# A fitted model's guesses for real and hypothetical materials (not calculations)

Formula, Space group, System, Functional, Remark, Result
Rh(001) on Si-ended CoSi(111) (FeSi structure), -, -, ML-r2SCAN+rVV10, this method failed a lab check, W_sep 4.65 J/m^2
"HfO2–GaNi interface, with 2 O/nm² at the interface", -, -, ML-r2SCAN meta-GGA, a learned potential made the glass; this method failed a lab check, "Φm,eff 4.48 eV"
orthorhombic Lu6Hf3N10, Cmc21, "(130) surface, from the bulk band edges", ML-HSE06 hybrid DFT, -, ionisation energy 3.95 eV
As(01-12)/single-layer SnS2 contact, -, -, ML-r2SCAN+rVV10 with HSE06 band edges, this method failed a lab check, n-SBH 0.22 eV